Surrogate-model predictions

## GaN, Cr(i)(+1), wurtzite
surrogate HSE06 results
hopping barrier for long-range diffusion: 1.37 eV

## m-ZrO2, nearest-neighbour pair of the Ta_Zr substitutional defect and In substituting for Zr
surrogate HSE06 results
remark: shallow levels aren't counted
+2/+1 thermodynamic level (from VBM): 0.28 eV